Surrogate-model predictions

Within surrogate HSE06, C on the O site next to a N atom at an interstitial site in θ-Al2O3 in C2/m (remark: shallow levels aren't counted) is found to have a thermodynamic +3/+1 level above the valence band of 2.29 eV. A vacancy of O next to interstitial C in wurtzite BeO in P63mc was studied in ML-HSE06 (remark: shallow levels aren't counted), where its thermodynamic 0/-1 level above the valence band equals 6.33 eV. Within ML-HSE06, interstitial Li next to interstitial O in monoclinic ZrO2 in P21/c (remark: shallow levels aren't counted) is found to have an energy of the +1/-1 transition above the valence band top of 2.15 eV. The first-neighbour pair formed by Zn occupying one Ga site and Zr substituting for In in InGaZnO4 in P2/m (an ordered alloy) was studied in estimated HSE06 (remark: shallow levels aren't counted), where its ε(+1/0) referenced to the valence band edge equals 0.34 eV. Within ML-HSE06, C on the Hf sublattice immediately neighbouring a single P atom replacing O in monoclinic HfO2 (remark: shallow levels aren't counted) is found to have a ε(+3/-1) above the valence band maximum of 2.79 eV. Within estimated HSE06, the 1NN complex of the Mg-on-Al substitution with Ni at an interstitial site in wurtzite AlN (remark: shallow levels aren't counted) is found to have a +1/0 thermodynamic level (from VBM) of 1.82 eV. Within ML-predicted HSE06, the N_Si-Ta_Si complex in β-Si3N4 (remark: shallow levels aren't counted) is found to have a ε(-3/-4) referenced to the valence band edge of 4.76 eV. Substitutional arsenic on the zinc sublattice next to a Se_O substitution in wurtzite ZnO in P63mc was studied in ML-estimated HSE06 (remark: shallow levels aren't counted), where its ε(+2/+1) referenced to the valence band edge equals 1.35 eV.